Predictions of a model fitted to DFT (not simulated directly):

ZnIn2SiN4 in I-42m by ML-r2SCAN shifted to the HSE06 gap → predicted offset of the absorption onset above the band gap 0.22 eV
MnMoWO6 in P21212 by ML-r2SCAN+U+rVV10 shifted to the HSE06 gap → predicted offset of the absorption onset above the band gap 0.11 eV
Sn2OBrF in Cmme by ML-r2SCAN shifted to the HSE06 gap → predicted offset of the absorption onset above the band gap 0.39 eV
tetragonal potassium scandium molybdenum oxide (KScMo2O8) in No. 119 by ML-r2SCAN shifted to the HSE06 gap → predicted offset of the absorption onset above the band gap 0.32 eV